Surrogate-model predictions:

| Crystal | Space group | Case | Method | Remark | Result |
|---|---|---|---|---|---|
| junction between Hg₀.₃₁₂₅Zn₀.₆₈₇₅Se₀.₃₇₅Te₀.₆₂₅ and HgₓCd₁₋ₓS (x = 0.1875), strained to CdS₀.₅Te₀.₅ (001) | - | - | ML-HSE06+SOC | this method failed a lab check | Ec(second layer) - Ec(first layer) -0.36 eV |
| Ga₂CoRh₃Se₂ (gallium cobalt rhodium selenide) | I4/mmm, tetragonal | - | ML-r²SCAN | - | rigidity modulus 32.7 GPa |
| cubic Fe(110) on top of cubic SrSe(100) | - | - | ML-r²SCAN+rVV10 with HSE06 band edges | this method failed a lab check | Ec − EF at the interface 0.50 eV |
| MgTa2N3 | P63/mcm | interstitial S | an ML model of the study of a defect (r²SCAN, against HSE06's band edges) | further charges may be stable | ΔEf of the defect at midgap under optimal growth conditions for its formation 8.15 eV |
| TiSnO₃ (titanium tin oxide) | R3̄, rhombohedral | 300 K | ML-r²SCAN+rVV10 | - | phonon thermal conductivity of the isotopically pure crystal 10.5 W/(m·K) |
| Y₂S₃O₁₂ | P1, triclinic | - | ML-r²SCAN | - | formation energy from the elements -2.31 eV atom⁻¹ |
| BaGeO₃ | R3̄, rhombohedral | (0001) face | an ML model of the study of adsorption in HSE06+D4 (starting from r²SCAN's structures) | - | adsorption energy E_ads of CO calculated using HSE06 with the D4 dispersion correction -0.42 eV |
| cubic Cs₂GeF₆(111) with an orthorhombic CaCl₂(100) overlayer | - | - | ML-r²SCAN+rVV10 with HSE06 band edges | - | Ev(film) - Ev(substrate) 1.40 eV |
| K0.5Na0.5Ta0.25Nb0.75O3/SrTiO3 on K0.5Ag0.5TaO3(001) | - | - | an ML model of a dielectric-dependent hybrid+SOC | this method failed a lab check | Ev(first layer) - Ev(second layer) -0.23 eV |
| Rh-doped Cu at 900 K | - | - | ML-r²SCAN | - | free energy of solute segregation to grain boundaries -0.13 eV |
| CaZnSnN₂ (calcium zinc tin nitride) | P2₁/c, monoclinic | Zn_Sn–Sn_Zn double antisite, charge: 0 | ML-r²SCAN | - | antisite pair formation energy (nearby sites) 1.59 eV |
| Dy3AuGeSe7 | F222 | - | ML-r²SCAN | - | me* 0.52 m_0 |
| junction between β-Al₁.₂₅In₀.₂₅Ga₀.₅O₃ and β-(AlₓGa₁₋ₓ)₂O₃ (x = 0.125), strained to β-Ga₂O₃ (001) | - | - | an ML model of a dielectric-dependent hybrid+SOC | this method failed a lab check | Ev(first layer) - Ev(second layer) -0.22 eV |
| Ca2Cu(AsO4)2 | C2/m | - | ML-r²SCAN | without LO-TO splitting | highest Γ-point phonon frequency 895 cm-1 |
| junction between β-(AlₓGa₁₋ₓ)₂O₃ (x = 0.375) and β-(AlₓGa₁₋ₓ)₂O₃ (x = 0.75), strained to β-Ga₂O₃ (2̄01) | - | - | an ML model of a dielectric-dependent hybrid+SOC | this method failed a lab check | Ev(first layer) - Ev(second layer) 0.25 eV |
| F-43m SiC(111)B on Imma SiB3(010) | - | - | ML-r²SCAN+rVV10 with HSE06 band edges | - | Ev(film) - Ev(substrate) -0.58 eV |